BaCd₃Sb₂P₂ (I2₁2₁2₁); ML-r²SCAN+rVV10; electron mass (along c) 0.3 m_e
Sr₂V₉In₁₃Pd₂ (Pmmn); ML-r²SCAN; Young's modulus 110 GPa
Tl3Zn7IrPd6 (Pma2); ML-r²SCAN; cohesive energy 3.1 eV/atom
C₅H₁₅B₁₀BrO₂ (P1̄); ML-r²SCAN+rVV10; distance to the next valence band 0.01 eV
TiVZn₆ (P4/mmm); ML-r²SCAN; wavelength (dip in reflectance) 499 nm
B₁₃H₁₅CuN₃O₅ (Pc); ML-r²SCAN+rVV10; universal anisotropy index 2.7
Al₃GaGe (P6₃22); ML-r²SCAN; reflectance (450 nm) 84 %
MgAu₅Ge (P4/mmm); ML-r²SCAN; width of hyperbolic range 0.00 eV
Ag₂MgSiSe₄ (Pmn2₁); ML-r²SCAN; largest shear d 14 pC/N
LaI3 (Cmcm); ML-r²SCAN+rVV10; Poisson ratio 0.26
Ta₇Ru₆B₈ (P6/m); ML-r²SCAN; highest phonon frequency 714 cm-1
YZn2 (Fd-3m); ML-r²SCAN; Debye temperature 321 K